Estimates, from a fitted model

For each compound: ML-estimated elastic stiffness constant C11 [GPa]; ML-estimated coefficient of linear thermal expansion [10⁻⁶/K]; ML-estimated melting temperature [kelvin]; ML-estimated bulk modulus [gigapascals]; ML-estimated Debye temperature [K]
Yb5Ga3 66 19.1 1092 40.6 181
Sc0.94Mg0.06 (P63/mmc) 97 10.8 1587 56 352
Mg41 Ru8 102 17.5 1002 58 370
Fe₀.₈₃Mn₀.₁₇ 205 12.2 1581 140 443
KCl₀.₄Br₀.₆ (Fm3̄m) 37.1 38.5 973 16.7 189
Ca3 Mg1 Nb2 O9 250 10.1 2157 144 559
LuCu₄In₇.₆Mg₀.₄ 130 18.2 961 82 257
V0.4Ga0.6 220 12.0 1356 132 453
Br5 K3 Zn1 26.1 37.0 767 13.4 150
Y0.8B0.2 91 9.7 1456 53 264
Sc2Ti2O7 361 9.3 2031 195 656
Fe₂.₉₂₅Ca₀.₀₈₁Mg₀.₀₆₉Al₁.₈₂₄Ga₀.₀₇₆Si₃O₁₂ 303 5.3 1718 179 710
Ba2 C1 Si1 W1 104 10.8 1606 58 219
Ba1 F3 Na1 101 27.8 1278 55 352
W0.35Ni0.65 (Im-3m) 358 8.3 1928 253 407
Ni₀.₈Zn₀.₂O 302 11.5 1998 185 562